{"formula": "(110)-oriented Hf4NbN4 surface", "sg": "I4/m", "xc": "ML-RPBE", "CO adsorption energy using the revised PBE functional of Hammer, Hansen and Nørskov [eV]": -2.3}